Machine-learning estimates, not calculations

At the estimated r²SCAN+rVV10 level, Sr(111)/TaN-ended TaN(11−21) (ε-TaN structure) (remark: this method has passed no lab check, and failed one on pairs that react) shows a W_sep of 1.96 J m-2.
According to estimated r²SCAN+rVV10, Li(110) on MgAl2O4(001) (spinel structure) (remark: this method failed a lab check: a work of adhesion's change between two substrates) has a W_sep of 0.93 J m-2.
At the estimated r²SCAN+rVV10 level, Ta(110)/Ta-ended TaN(10−12) (tungsten carbide structure) (remark: this method has passed no lab check, and failed one on pairs that react) shows a W_sep of 4.18 J m-2.
According to estimated r²SCAN+rVV10, V(110)/NiSi(011) (MnP type) (remark: this method has passed no lab check, and failed one on pairs that react) has a W_sep of 4.41 J m-2.
At the estimated r²SCAN+rVV10 level, V3Si(111) (Pm-3n) on MgBr2(0001) (P-3m1) (remark: this method failed a lab check: work of separation) shows a W_sep of 0.65 J m-2.
At the estimated r²SCAN+rVV10 level, TaN(10-10) (P-6m2) on MoTe2(001) (P21/m) shows a W_sep of 0.46 J m-2.
According to estimated r²SCAN+rVV10, Al(110) (Fm-3m) on BaPbO3(100) (Imma) (remark: this method failed a lab check: work of separation) has a W_sep of 4.13 J m-2.
At the estimated r²SCAN+rVV10 level, TiSi(001) (Pnma) on TiGa3(101) (I4/mmm) shows a W_sep of 2.83 J m-2.
At the estimated r²SCAN+rVV10 level, Ba2ZnAs2(010) (Ibam) on Rb2O(110) (Fm-3m) shows a W_sep of 0.66 J m-2.
At the estimated r²SCAN+rVV10 level, FePt(101) (P4/mmm) on AlTaO4(010) (Pbcn) (remark: this method failed a lab check: work of separation) shows a W_sep of 1.2 J m-2.
According to estimated r²SCAN+rVV10, Nb3Sn(110) (Pm-3n) on RbI(100) (Fm-3m) (remark: this method failed a lab check: work of separation) has a W_sep of 0.58 J m-2.
According to estimated r²SCAN+rVV10, Ir(001)/InTaO4(010) (wolframite type) (remark: this method failed a lab check: a work of adhesion's change between two substrates) has a W_sep of 1.69 J m-2.
According to estimated r²SCAN+rVV10, Sb2Te(0001) (P-3m1) on Ba4Sb2O(001) (I4/mmm) (remark: this method failed a lab check: work of separation) has a W_sep of 0.48 J m-2.
According to estimated r²SCAN+rVV10, CoSi(110) (P213) on YFeO3(100) (Pnma) (remark: this method failed a lab check: work of separation) has a W_sep of 1.82 J m-2.
According to estimated r²SCAN+rVV10, F-43m GaP(110) on Pnma GdScO3(110) has a W_sep of 0.99 J m-2.
At the estimated r²SCAN+rVV10 level, Ir2P(100) (Fm-3m) on Cu2ZnGeSe4(001) (I-42m) (remark: this method failed a lab check: work of separation) shows a W_sep of 1.95 J m-2.
According to estimated r²SCAN+rVV10, Pm-3m LaCd(111) on Cmce KO(111) (remark: this method failed a lab check: work of separation) has a W_sep of 0.92 J m-2.
According to estimated r²SCAN+rVV10, Fm-3m Na2O(111) on Immm CsO(010) has a W_sep of 0.3 J m-2.
At the estimated r²SCAN+rVV10 level, Pt(001)/IrSi(011) (MnP type) (remark: this method has passed no lab check, and failed one on pairs that react) shows a W_sep of 3.98 J m-2.
At the estimated r²SCAN+rVV10 level, Cu2ZnSnS4(001) (I-4) on K2Se3(010) (Cmc21) shows a W_sep of 1.09 J m-2.
At the estimated r²SCAN+rVV10 level, Hf2Ge(112) (I4/mcm) on CoSn(0001) (P6/mmm) shows a W_sep of 4.05 J m-2.
According to estimated r²SCAN+rVV10, Im-3m Ta(110) on Pm-3m Ba3SnO(111) has a W_sep of 2.14 J m-2.
At the estimated r²SCAN+rVV10 level, YSi2(10-11) (P6/mmm) on Sr2PdO3(101) (Immm) (remark: this method failed a lab check: work of separation) shows a W_sep of 1.06 J m-2.
At the estimated r²SCAN+rVV10 level, Li2Se(110) (Fm-3m) on LiB3O5(100) (Pna21) shows a W_sep of 0.73 J m-2.